# Estimates from a network trained on simulations for real and hypothetical materials (not calculations)

We ran ML-r2SCAN with hybrid band edges on the 4H-SiC–a-Ga0.8Hf0.2O0.97N0.42 interface (remark: a learned potential made the glass; this method failed a lab check) and found that its conduction band offset (CBO, the insulator minus the semiconductor) is -0.76 eV.
We ran ML-r2SCAN with hybrid band edges on the GaN–a-Ti2Tb2O7 interface (remark: a learned potential made the glass; this method failed a lab check; 4f levels left out) and found that its conduction band offset (CBO, the insulator minus the semiconductor) is 1.10 eV.
We ran ML-r2SCAN with hybrid band edges on the Ge–a-La0.7P0.3O1.8 interface (remark: a learned potential made the glass; this method failed a lab check) and found that its conduction band offset (CBO, the insulator minus the semiconductor) is 3.48 eV.
When the SiGe–a-Hf0.7Ga0.3O1.85 interface is calculated with ML-r2SCAN with hybrid band edges (remark: a learned potential made the glass; this method failed a lab check), the conduction band offset (CBO, the insulator minus the semiconductor) is 1.65 eV.
When the 4H-SiC–a-Si0.9P0.1O1.76N0.2 interface is calculated with ML-r2SCAN with hybrid band edges (remark: a learned potential made the glass; this method failed a lab check), the conduction band offset (CBO, the insulator minus the semiconductor) is 3.11 eV.
We ran ML-r2SCAN with hybrid band edges on the GaN–a-Si0.6Sr0.4S1.6 interface (remark: a learned potential made the glass; this method failed a lab check) and found that its conduction band offset (CBO, the insulator minus the semiconductor) is 2.21 eV.
We ran ML-r2SCAN with hybrid band edges on amorphous Ca0.7Ga0.3O0.99N0.11 on 4H-SiC (remark: a learned potential made the glass; this method failed a lab check) and found that its conduction band offset (CBO, the insulator minus the semiconductor) is -0.71 eV.
When the GaN–a-Ca0.7Ta0.3O1.45 interface is calculated with ML-r2SCAN with hybrid band edges (remark: a learned potential made the glass; this method failed a lab check), the conduction band offset (CBO, the insulator minus the semiconductor) is 1.65 eV.